Approximate values from a learned model for materials that may not exist:

Crystal & Symmetry & Method & θ_Debye [K] \\
\hline
Sc₅PtAu₄ & #123 & ML-r2SCAN & 247 \\
Zn2(SeO4)(SO3) & P21 & ML-r2SCAN & 342 \\
SrMgSc8N8 & P21/m & ML-r2SCAN & 703 \\
Rb₂SnF₆ & #14 & ML-r2SCAN+rVV10 & 195 \\